# Values estimated by a neural network

## Sc<sub>2</sub>MnGeS<sub>6</sub> (space group R3)
ML-DFT (r2SCAN) results
hole mass (in the ab plane): 2.3 m_e

## CaNi<sub>3</sub>(SeO<sub>3</sub>)<sub>4</sub> (space group R32)
ML-r²SCAN+U results
hole mass (in the ab plane): 7 m_e

## SrGe4O9 (space group P321)
ML-DFT (r2SCAN) results
hole mass (in the ab plane): 16 m_e

## mercury indium aluminum selenide HgInAlSe<sub>4</sub> (space group I-4)
ML-r²SCAN+rVV10 results
hole mass (in the ab plane): 0.9 m_e